Properties predicted by machine learning.

Within ML-r²SCAN+rVV10, As3LaLi6 in Pnma, orthorhombic is found to have a static dielectric constant of 21.2.

Within ML-r²SCAN and r²SCAN+rVV10, As2CdK4 in Cm, monoclinic is found to have a static dielectric constant of 9.4.

Mg2S4Si in I-42m, tetragonal was studied in ML-B3LYP, where its static dielectric constant equals 6.07.

Within ML-r²SCAN and r²SCAN+rVV10, H30C15SeN5 in P2_1, monoclinic is found to have a static dielectric constant of 3.83.

Within ML-r²SCAN and r²SCAN+rVV10, Cl6Cs2Se in Fm-3m, cubic is found to have a static dielectric constant of 6.26.

Cd2HfMgSe5 in Cmc2_1, orthorhombic was studied in ML-r²SCAN and r²SCAN+rVV10, where its static dielectric constant equals 21.3.

Ag2InGaSe4 in P-1 was studied in ML-r2SCAN, where its static dielectric constant equals 11.0.

Within ML-r²SCAN+U and HSE06, AuCs2Cu3F11 in P1, triclinic is found to have a static dielectric constant of 6.42.

Within ML-PBE0, La2O3 in C2/m, monoclinic is found to have a static dielectric constant of 29.8.

Within ML-r²SCANh, ErKP2S7 in P-1, triclinic is found to have a static dielectric constant of 8.6.

GeO8TaY2 in C2, monoclinic was studied in ML-r²SCAN and HSE06, where its static dielectric constant equals 19.1.

In12O2S2Se3Te3 in P2_1/m, monoclinic was studied in ML-r²SCAN and r²SCAN+rVV10, where its static dielectric constant equals 22.3.

AgF6RhSn in P-31c, trigonal was studied in ML-r2SCAN, where its static dielectric constant equals 12.4.

BaTeO4 in Pnma was studied in ML-r2SCAN, where its static dielectric constant equals 10.7.

Ca2GaO6Ta in C2/m, monoclinic was studied in ML-r2SCAN, where its static dielectric constant equals 27.7.

Within ML-r²SCAN+U and HSE06, Ba4U3Mn2NbSbO16 in P-1 is found to have a static dielectric constant of 26.8.